Estimates, from a fitted model

For each compound: ML-estimated elastic constant C11 [GPa]; ML-estimated Young modulus [GPa]; ML-estimated atomic volume Ω [Å³ per atom]; ML-estimated Debye characteristic temperature [K]
Yb₂Ti₂BiP₃O₁₆ = 199 153 12.30 453
EuNb₀.₀₄Ti₀.₉₆O₃ = 321 249 12.00 533
ErZnAl₀.₉₂S₀.₀₈ = 154 135 19.83 325
B₂CMn₂Tm = 339 260 10.75 512
TiNi₂ = 263 225 12.41 440
Sm2Zr = 76 58 29.9 190
ZrV₁₀W₆ = 297 180 15.14 351
Ge₀.₆Sn₀.₄O₂ = 298 277 10.64 607